Surrogate-model predictions

cubic diamond (carbon), O–C defect pair (O_C–C_i) by ML-estimated HSE06 hybrid DFT → binding energy (positive if they attract) (O_C(-1) + C_i(-1) → O_C–C_i(-2)) 4.83 eV
4H-silicon carbide, Na–P defect pair (NaC–PSi) by ML-HSE06 hybrid DFT → binding energy (positive if they attract) (Na_C(+1) + P_Si(+1) → Na_C–P_Si(+2)) 0.8 eV
HfZrO4 (Pc), P on Hf's site next to a vacancy of Zr, an ordered alloy by surrogate HSE06 hybrid DFT → binding energy (positive if they attract) (P_Hf(-3) + v_Zr(-4) → P_Hf–v_Zr(-7)) -0.91 eV
2H-MoS2 (P63/mmc), B on Mo's site next to interstitial Be by ML-estimated HSE06 hybrid DFT → binding energy (positive if they attract) (Fermi level at the valence band's top) 1.83 eV
IGZO (No. 10), Si–Te defect pair (SiZn–TeO), ordered mixed crystal by ML-estimated HSE06 hybrid DFT → binding energy (positive if they attract) (Si_Zn(+2) + Te_O(+4) → Si_Zn–Te_O(+6)) -2.01 eV
monoclinic gallium(III) oxide, Ca–Lu defect pair (CaGa–LuGa) by ML-estimated HSE06 hybrid DFT → binding energy (positive if they attract) (Ca_Ga(+1) + Lu_Ga(0) → Ca_Ga–Lu_Ga(+1)) 0.18 eV
m-hafnia, Ca–N defect pair (Ca_Hf–N_i) by surrogate HSE06 hybrid DFT → binding energy (positive if they attract) (Ca_Hf(-2) + N_i(+1) → Ca_Hf–N_i(-1)) 1.2 eV
diamond cubic Si (Fd-3m), interstitial Cu next to interstitial H by estimated HSE06 hybrid DFT → binding energy (positive if they attract) (Cu_i(+1) + H_i(-1) → Cu_i–H_i(0)) 1.29 eV
CuAu-I ordered InGaAs2 (No. 115), Ca–Cu defect pair (CaGa–CuGa), ordered mixed crystal by ML-HSE06 hybrid DFT → binding energy (positive if they attract) (Fermi level at mid-gap) -0.16 eV
wurtzite GaN (P63mc), Mg on Ga's site next to a vacancy of Ga by ML-predicted HSE06 hybrid DFT → binding energy (positive if they attract) (Fermi level at the valence band's top) 1.01 eV
α-tin monoxide (No. 129), C–Li defect pair (C_Sn–Li_i) by ML-HSE06 hybrid DFT → binding energy (positive if they attract) (between neutral defects) 0.68 eV
rutile tin dioxide, Fe–Mn defect pair (Fe_Sn–Mn_i) by estimated HSE06 hybrid DFT → binding energy (positive if they attract) (Fe_Sn(0) + Mn_i(0) → Fe_Sn–Mn_i(0)) 0.55 eV